ML estimates for known or invented materials

Compound & Method & Result \\
\hline
RbBr(110)/AgCl(100) junction, lattice match 2 & ML-r2SCAN+rVV10 with HSE06 band edges & Ev(RbBr) - Ev(AgCl) -1.2 eV \\
Sr3V2O8(0001)/ZnSe(110) junction & ML-r2SCAN+rVV10 with HSE06 band edges & Ev(Sr3V2O8) - Ev(ZnSe) -1.5 eV \\
Fm-3m CaF2(111) on F-43m InP(111)A, fit 2 & ML-r2SCAN+rVV10 with HSE06 band edges & Ev(CaF2) - Ev(InP) -5.5 eV \\
Pbcn CaB2O4(101) on C2/c Li3TaO4(001) & ML-r2SCAN+rVV10 with HSE06 band edges & Ev(CaB2O4) - Ev(Li3TaO4) -0.3 eV \\